Wherever a method is named below, the value is a machine-learned estimate of what it would give, not a calculation or measurement. Some random noise has been added.

Estimated neutral binding energy (referenced to the two isolated neutral defects, positive if pairing is favoured) for crystalline InGaZnO4, with Ga and Zn ordered in rows containing Ge substituting for Zn and a single Hf atom replacing In as nearest neighbours (estimated HSE06): -0.4 eV.
In the estimated HSE06 description of hafnon, HfSiO4 with the Mn_i defect sitting right next to one Ru atom in an interstitial position, the neutral-state binding energy is about 0.3 eV.
What does estimated HSE06 give for the neutral complex binding energy of a single Ta interstitial directly beside a single Pd interstitial in Cu2O? 1.7 eV.
The estimated HSE06 value of the pair binding energy (energy of the isolated neutral defects minus that of the neutral pair) for GaSb (F-43m) with Y substituting for Ga sitting right next to the Ag-on-Ga substitution is 0.5 eV.
What does estimated HSE06 give for the pairing energy (isolated neutral defects minus neutral pair, positive if bound) of a pair of adjacent defects in zinc-blende ZnS comprising Cl at a site normally held by S and an empty Zn lattice site? 3.5 eV.
The entry for an added Cr atom on top of the layer and Au at a site normally held by Te in adjacent positions in the monolayer MoTe2 lattice records the estimated HSE06 neutral complex binding energy as 1.4 eV.
Turning to Ti at a site normally held by Zn paired with a single Se atom replacing S at nearest-neighbour distance in ZnS (F-43m), the estimated HSE06 defect-pair binding energy (all species neutral, positive for attraction) amounts to 1.10 eV.
Using estimated HSE06, we find that the pair binding energy for one Au atom in an interstitial position next to Au substituting for Zn in wurtzite ZnO (remark: all defects neutral) is about 2.2 eV.
The table lists the estimated HSE06 neutral complex binding energy for a complex of an extra Mn atom between lattice sites and interstitial Ti at nearest-neighbour separation in cubic BN as 2.6 eV.
The predicted complex binding energy (sum of the two neutral formation energies minus that of the neutral pair) for a single Y atom replacing Si and substitutional Bi on the Si site in adjacent positions in the hafnon, HfSiO4 lattice, using estimated HSE06, is about 5.6 eV.
The estimated HSE06 functional places the pairwise binding energy for monolayer MoTe2 containing Zn substituting for Te and the V_Mo defect as nearest neighbours (remark: all defects neutral) at about 1.8 eV.
Evaluating the binding energy (separated minus paired, all defects neutral) for the Br-on-O substitution with Cd on the Zn sublattice as its nearest neighbour in ZnO with estimated HSE06 gives 0.7 eV.
We report the estimated HSE06 binding energy (cost of moving the two defects far apart, all species neutral) for interstitial Na in the first coordination shell of the Cr_Ti substitutional defect in rutile TiO2 as 2.7 eV.
